Estimated by a model fitted to DFT

| formula | method | remark | work of separation [J m-2] |
|---|---|---|---|
| WSi2 (110) grown on Ag2BaSnS4 (010) | surrogate r²SCAN+rVV10 | this method failed a lab check: work of separation | 1.3 |
| TaNi3 (100) grown on AuSn4 (001) | surrogate r²SCAN+rVV10 | - | 2.58 |
| Hf3Ge2 (110) grown on WC (10-11) | surrogate r²SCAN+rVV10 | - | 4.27 |
| PbZrO3 (100) grown on TiPtGe (110) | surrogate r²SCAN+rVV10 | - | 1.45 |
| Pm-3m LuPd(100) on I4/mcm Co2B(101) | surrogate r²SCAN+rVV10 | - | 4.49 |
| RuAl (100) grown on NiSb2 (010) | surrogate r²SCAN+rVV10 | - | 3.74 |
| Sc2O2S (0001) grown on cubic HfO2 (111) | surrogate r²SCAN+rVV10 | - | 2.53 |
| Ti2InN (0001) grown on rhombohedral LaAlO3 (10-11) | surrogate r²SCAN+rVV10 | this method failed a lab check: work of separation | 1.95 |